Surrogate-model predictions

We ran ML-HSE06 on As on O's site next to Be on Si's site in alpha-quartz SiO2 (P3221) (remark: shallow levels aren't counted) and found that its (0/+) level relative to the valence band maximum is 3.28 eV. We ran ML-HSE06 on Ca on Hf's site next to interstitial Be in monoclinic HfO2 (P21/c) and found that its pair binding energy (Ca_Hf′′ + Beᵢ•• → (Ca_Hf-Beᵢ)×, energy released on pairing) is 1.49 eV. When P diffusing interstitially in bixbyite In₂O₃ (q=+1) is calculated with surrogate r2SCAN, the migration barrier is 1.59 eV. We ran estimated HSE06 on a complex of a Re substitutional on In and a Cd substitutional on In in InP and found that its pair binding energy (E_F at midgap, energy released on pairing) is 0.56 eV. When a complex of a substitutional S dopant and a substitutional Ag dopant in cubic diamond (C) is calculated with ML-HSE06 (remark: shallow levels aren't counted), the (0/+) level relative to the valence band maximum is 1.9 eV. When a complex of Co at an interstitial site and a substitutional K dopant in Si is calculated with estimated HSE06, the pair binding energy (neutral defects, energy released on pairing) is 1.67 eV. When a complex of a Sn substitutional on Ce and a P substitutional on Ce in cubic CeO₂ is calculated with ML-predicted HSE06 (remark: shallow levels aren't counted), the (4−/2−) level relative to the valence band maximum is 3.48 eV. When a complex of a Ga-site vacancy and a Li substitutional on Ga in GaN is calculated with ML-HSE06 (remark: shallow levels aren't counted), the (2−/−) level relative to the valence band maximum is 1.89 eV. We ran ML-HSE06 on a complex of a Ta substitutional on Y and a Sr substitutional on Y in cubic Y₂O₃ (Ia3̄) (remark: shallow levels aren't counted) and found that its (+/2+) level relative to the valence band maximum is 0.17 eV. We ran surrogate HSE06 on Be on Ti's site next to a vacancy of Ti in rutile TiO2 (P42/mnm) and found that its pair binding energy (Be_Ti′′ + V_Ti′′′′ → (Be_Ti-V_Ti)′′′′′′, energy released on pairing) is -0.26 eV. We ran ML-HSE06 on Fe on Al's site next to interstitial H in wurtzite AlN (P63mc) (remark: shallow levels aren't counted) and found that its (0/+) level relative to the valence band maximum is 1.98 eV. When a complex of a Si substitutional on B and a Cu substitutional on B in hexagonal BN is calculated with surrogate HSE06 (remark: shallow levels aren't counted), the (−/0) level relative to the valence band maximum is 2.21 eV.